| Formula | Space group | Functional | Estimated energy gap [eV] |
|---|---|---|---|
| LiNbCrB6 | P63/mmc | ML-r²SCAN | 0.00 |
| YMoGa | P-62m | ML-r²SCAN | 0.00 |